Neither calculated nor measured, every value below is a machine-learned model's estimate of what the named method would find. Some random noise has been added.

For the Eb (neutral defects, positive if bound) for Bi on O's site next to Pt on Al's site in α-Al2O3 (R-3c), the ML-predicted hybrid DFT (HSE06) value is 1.45 eV.
Here the segregation energy per atom (most stable interface position minus a position inside the semiconductor) for the Nb_i defect at the interface of W on SiGe(100) (remark: an idealized interface) is given by ML-predicted DFT (r2SCAN) as about -2.62 eV.
ML-predicted hybrid DFT (HSE06) | the barium-tungsten pair (Ba(Ga)–W(Ga)) in cubic gallium arsenide | association energy (neutral pair from neutral constituents, energy released on pairing) | 0.9 eV
The trap binding energy (last interstitial only, all species neutral, positive if trapped) for a single Pt interstitial trapped by a vacant site bordered by one Si in substitutional positions in diamond-cubic Ge (Fd-3m), according to ML-predicted hybrid DFT (HSE06), is 4.4 eV.
When magnesium on a lattice site adjacent to vanadium in an interstitial position in carbon (Fd$\bar{3}$m) is treated with ML-predicted hybrid DFT (HSE06), the binding energy (positive if they attract) (between neutral defects) is about 7.03 eV.
Question: For Pt at an interstitial site at an interface site in the WSi2/Ge(110) stack (remark: an idealized interface), what is the interface segregation energy in ML-predicted DFT (r2SCAN)? Answer: -2.9 eV.
Based on ML-predicted hybrid DFT (HSE06), the E<sub>b</sub> (energy cost of separating the pair) for neutral pair from neutral constituents for interstitial Ag next to interstitial Ru in diamond-cubic Ge (Fd-3m) is estimated at 0.77 eV.
For the energy of segregation (dopant at the optimal interface site minus dopant in the semiconductor) of substitutional Be at the junction of Ir and Si(110) (remark: an idealized interface), ML-predicted DFT (r2SCAN) yields -1.5 eV.
Based on ML-predicted hybrid DFT (HSE06), the interstitial-to-cluster binding energy for the complex formed when Li at an interstitial site joins the vacancy-dopant cluster Zn2V in diamond cubic Si (Fd-3m) (remark: all defects neutral) is estimated at 1.9 eV.
